Values estimated by a neural network (not first-principles results):

At the ML-r2SCAN+rVV10 level, a-La0.57Sr0.3Ti0.13Ox (remark: a learned potential made the glass) shows a ρ of 5.44 g cm⁻³.
According to ML-r2SCAN+rVV10, amorphous aluminum lithium oxynitride (Al0.8Li0.2O1.028N0.181) (remark: a learned potential made the glass) has a ρ of 2.88 g cm⁻³.
According to ML-r2SCAN+rVV10, a-Zn0.34Mg0.25Ga0.21Hf0.2Ox (remark: a learned potential made the glass) has a ρ of 5.94 g cm⁻³.
At the ML-r2SCAN+rVV10 level, amorphous Ta60Si33Ge7 oxide (remark: a learned potential made the glass) shows a ρ of 5.55 g cm⁻³.
According to ML-r2SCAN+rVV10, a-In0.51Sn0.19Zn0.15Ca0.15Ox (remark: a learned potential made the glass) has a ρ of 6.16 g cm⁻³.
According to ML-r2SCAN+rVV10, amorphous Zr50Hf26Ti13W11 oxide (remark: a learned potential made the glass) has a ρ of 6.46 g cm⁻³.
At the ML-r2SCAN+rVV10 level, a-Hf0.68Al0.14Zr0.12Si0.06Ox (remark: a learned potential made the glass) shows a ρ of 7.92 g cm⁻³.
At the ML-r2SCAN+rVV10 level, amorphous As8Se54Te38 (remark: a learned potential made the glass) shows a ρ of 4.97 g cm⁻³.
At the ML-r2SCAN level, a-Hf0.65N0.35 (remark: a learned potential made the glass) shows a ρ of 12.90 g cm⁻³.
According to ML-r2SCAN+rVV10, a-Sn0.43Sc0.27Mg0.22La0.08Ox (remark: a learned potential made the glass) has a ρ of 5.33 g cm⁻³.
According to ML-r2SCAN+rVV10, a-Te0.81Al0.19 (remark: a learned potential made the glass) has a ρ of 5.22 g cm⁻³.
According to ML-r2SCAN+rVV10, a-Se0.42Te0.26Zr0.22As0.1 (remark: a learned potential made the glass) has a ρ of 5.10 g cm⁻³.
At the ML-r2SCAN level, Co0.78Si0.08Ta0.07Sc0.07 metallic glass (remark: a learned potential made the glass) shows a ρ of 8.80 g cm⁻³.
At the ML-r2SCAN+rVV10 level, amorphous Ge25Se49Nb26 (remark: a learned potential made the glass) shows a ρ of 5.18 g cm⁻³.
At the ML-r2SCAN+rVV10 level, amorphous silicon yttrium calcium oxynitride (Si0.81Y0.11Ca0.08O0.782N0.722) (remark: a learned potential made the glass) shows a ρ of 3.08 g cm⁻³.
According to ML-r2SCAN+rVV10, a-Se0.76Nb0.14Sb0.1 (remark: a learned potential made the glass) has a ρ of 4.69 g cm⁻³.
According to ML-r2SCAN+rVV10, a-Al0.6Y0.24Ta0.16Ox (remark: a learned potential made the glass) has a ρ of 4.82 g cm⁻³.
According to ML-r2SCAN, amorphous Fe57Si15Zr21Ga7 (remark: a learned potential made the glass) has a ρ of 6.92 g cm⁻³.
At the ML-r2SCAN level, molybdenum-iridium metallic glass (80 at.% Mo and 20 at.% Ir) (remark: a learned potential made the glass) shows a ρ of 12.09 g cm⁻³.
At the ML-r2SCAN+rVV10 level, a-Hf0.5Zr0.28Pb0.22Ox (remark: a learned potential made the glass) shows a ρ of 8.07 g cm⁻³.
At the ML-r2SCAN+rVV10 level, amorphous hafnium zirconium oxynitride (Hf0.72Zr0.28O0.511N0.992) (remark: a learned potential made the glass) shows a ρ of 8.90 g cm⁻³.
According to ML-r2SCAN+rVV10, amorphous Al80Mg12K8 oxide (remark: a learned potential made the glass) has a ρ of 2.94 g cm⁻³.
At the ML-r2SCAN+rVV10 level, amorphous Mo40Sr32Si24Ti4 oxide (remark: a learned potential made the glass) shows a ρ of 4.32 g cm⁻³.
According to ML-r2SCAN+rVV10, amorphous silicon titanium oxynitride (Si0.68Ti0.32O0.8N0.8) (remark: a learned potential made the glass) has a ρ of 3.14 g cm⁻³.
At the ML-r2SCAN+rVV10 level, a-Se0.74As0.14Sb0.07Ge0.05 (remark: a learned potential made the glass) shows a ρ of 4.46 g cm⁻³.
According to ML-r2SCAN+rVV10, amorphous silicon lithium barium aluminum oxynitride (Si0.59Li0.24Ba0.11Al0.06O1.091N0.273) (remark: a learned potential made the glass) has a ρ of 3.00 g cm⁻³.
According to ML-r2SCAN+rVV10, a-Si0.58Al0.25B0.17Ox (remark: a learned potential made the glass) has a ρ of 2.27 g cm⁻³.
At the ML-r2SCAN+rVV10 level, a-Te0.77Sb0.13In0.1 (remark: a learned potential made the glass) shows a ρ of 5.83 g cm⁻³.
According to ML-r2SCAN+rVV10, amorphous silicon aluminum oxynitride (Si0.74Al0.26O0.84N0.687) (remark: a learned potential made the glass) has a ρ of 2.83 g cm⁻³.
According to ML-r2SCAN, amorphous Zr55Si45 (remark: a learned potential made the glass) has a ρ of 5.54 g cm⁻³.
According to ML-r2SCAN+rVV10, amorphous silicon zirconium oxide (Zr/(Si+Zr) = 0.03) (remark: a learned potential made the glass) has a ρ of 2.28 g cm⁻³.
At the ML-r2SCAN+rVV10 level, amorphous aluminum silicon boron oxynitride (Al0.37Si0.34B0.29O0.441N0.819) (remark: a learned potential made the glass) shows a ρ of 2.80 g cm⁻³.